Machine-learning estimates, not calculations

formula & method & remark & work of separation [J/m²] \\
\hline
BaHBr(001) [P4/nmm] on top of RbN$_3$(001) [I4/mcm] & ML-r2SCAN+rVV10 & - & 0.42 \\
I4/mmm ZrAl3(001) on Fm-3m Al(110) & ML-r2SCAN+rVV10 & - & 2.15 \\
LaMg$_2$(111) [Fd$\bar{3}$m] on top of WS$_2$(0001) [P6$_3$/mmc] & ML-r2SCAN+rVV10 & this method failed a lab check: work of separation & 1.11 \\
TaN(001) (rock salt type) with an Al(001) overlayer & ML-r2SCAN+rVV10 & this method has passed no lab check, and failed one on pairs that react & 2.13 \\